Estimates from a network trained on simulations for known or invented materials (not first-principles results).

| Compound | Space group | Case | Functional | Remark | Result |
|---|---|---|---|---|---|
| BaLaHf | I4/mmm | - | ML-r2SCAN meta-GGA | - | shear modulus 12.3 GPa |
| ordered TlK0.5Li0.5Cl2 | P2/m | - | ML-r2SCAN+rVV10 | - | hole mass 1.06 m_e |
| cubic InP(110) covered by rhombohedral Bi2Te3(0001) | - | - | ML-r2SCAN+rVV10 with HSE06 band edges | - | valence offset (film less substrate) -0.14 eV |
| C8H16CoO12 | Pnma | - | ML-r2SCAN+U | - | shear modulus 10.8 GPa |
| amorphous 75.8HfO2–12.4Lu2O3–11.8Al2O3 (mol%) | - | - | ML-r2SCAN meta-GGA | a learned potential made the glass | static dielectric constant 16.4 |
| Ni(001) on SrF2(110) (fluorite structure) | - | - | ML-r2SCAN+rVV10 with HSE06 band edges | - | electron barrier 3.69 eV |
| palladium sulfide | P4_2/mbc | missing S atom (v(S)), optimal growth conditions for forming the defect | ML-r2SCAN with HSE06 band edges | further charges may be stable | formation energy with Fermi level in mid gap 1.59 eV |
| HfMnP | R-3 | - | ML-r2SCAN meta-GGA | - | estimated band gap 0.00 eV |
| cubic ZnAl2O4(110)/orthorhombic V2MoO8(010) junction | - | - | ML-r2SCAN+rVV10 | this method failed a lab check | work of separation 1.82 J/m² |
| ordered Ga0.2Al0.8P | Imm2 | P-site C (C(P)), optimal growth conditions for forming the defect | ML-r2SCAN with HSE06 band edges | further charges may be stable | formation energy with Fermi level in mid gap 1.15 eV |
| ScTaFeGa | F-43m | - | ML-r2SCAN meta-GGA | - | energy of formation -0.17 eV per atom |
| Sr2CdTeO6 | P21/c | - | ML-r2SCAN meta-GGA | - | hole mass 2.45 m_e |
| Sc2Pt3Cu4 | C2/m | - | ML-r2SCAN meta-GGA | - | estimated band gap 0.00 eV |
| Fe3O3(AsO4) | R3m | O-on-As antisite (O(As)) | ML-r2SCAN with HSE06 band edges | further charges may be stable | transition level above valence band (0/-1) 2.06 eV |
| orthorhombic Ca2GeO4(010) covered by rhombohedral Al2O3(01-12) | - | - | ML-r2SCAN+rVV10 with HSE06 band edges | - | valence offset (film less substrate) -0.22 eV |
| tetragonal WSi2(110)/tetragonal Sr2ZnN2(001) Schottky contact | - | - | ML-r2SCAN+rVV10 with HSE06 band edges | this method failed a lab check | electron barrier 0.86 eV |